Approximate values: calculated results with some random noise added.

The approximate r²SCAN+rVV10 with HSE06 band edges prediction for the electron barrier from the lower sheet into the upper of WTe2 on MoTeS (remark: unreliable, as it has next to no gap) is about 1.3 eV.
What does approximate r²SCAN+rVV10 with HSE06 band edges give for the electron barrier from the lower sheet into the upper of a WTeS/MoSi2N4 heterobilayer? -0.9 eV.
Approximate r²SCAN+rVV10 with HSE06 band edges predicts the electron barrier from the lower sheet into the upper for GeBi2Te4 on PtS2 to be -0.34 eV.
Note on a WS2/Cu2WS4 heterobilayer: electron barrier from the lower sheet into the upper with approximate r²SCAN+rVV10 with HSE06 band edges is 0.06 eV.
[approximate r²SCAN+rVV10 with HSE06 band edges] The electron barrier from the lower sheet into the upper for a WSe2/MoxW1−xSe2 (x = 0.25) heterobilayer is about -0.1 eV.
Method: approximate r²SCAN+rVV10 with HSE06 band edges; property: electron barrier from the lower sheet into the upper; structure: a HfS2/WSe2 heterobilayer; value: about -1.50 eV.
We report the approximate r²SCAN+rVV10 with HSE06 band edges electron barrier from the lower sheet into the upper for a WTeS/WTeSe heterobilayer as 0.00 eV.
According to approximate r²SCAN+rVV10 with HSE06 band edges, the electron barrier from the lower sheet into the upper for a phosphorene/MoSSe heterobilayer equals 0.10 eV.
The table lists the approximate r²SCAN+rVV10 with HSE06 band edges electron barrier from the lower sheet into the upper for a HgI2/MoSSe heterobilayer as about -0.34 eV.
In approximate r²SCAN+rVV10 with HSE06 band edges, the electron barrier from the lower sheet into the upper associated with an AlOCl/Ca(OH)2 heterobilayer is -0.62 eV.
The approximate r²SCAN+rVV10 with HSE06 band edges prediction for the electron barrier from the lower sheet into the upper of a MoTe2/In2Se3-tet heterobilayer is 0.4 eV.
Modelling an InOCl/PdS2 heterobilayer with approximate r²SCAN+rVV10 with HSE06 band edges, one finds that the electron barrier from the lower sheet into the upper is -0.66 eV.
